Surrogate-model predictions for materials that may not exist (not calculations):

ML-r2SCAN run on Fe9P24PtRh2 (#157) finished: mean linear thermal expansion at 300 K = 7.1 ppm/K
ML-r2SCAN, quasi-harmonic to first order run on Hf3PdSb7 (Pnma) finished: mean linear thermal expansion at 300 K by r2SCAN = 11.1 10⁻⁶/K
ML-r2SCAN run on Sn2AlGe2 (#82) finished: mean linear thermal expansion at 300 K = 6.7 ppm/K
ML-r2SCAN, quasi-harmonic to first order run on Ba3Mn2Sn3P9O32 (C2) finished: mean linear thermal expansion at 300 K by r2SCAN = 8.4 10⁻⁶/K
ML-r2SCAN, quasi-harmonic to first order run on PuYO5 (#15) finished: mean linear thermal expansion at 300 K by r2SCAN = 4.9 10⁻⁶/K
ML-r2SCAN, quasi-harmonic to first order run on Ga2AuTe4 (#47) finished: mean linear thermal expansion at 300 K by r2SCAN = 12.6 10⁻⁶/K
ML-r2SCAN run on Cs2TlSb (P21/m) finished: mean linear thermal expansion at 300 K = 29.2 ppm/K
ML-r2SCAN, quasi-harmonic to first order run on TiSi2Ag6Rh5 (#204) finished: mean linear thermal expansion at 300 K by r2SCAN = 12.9 10⁻⁶/K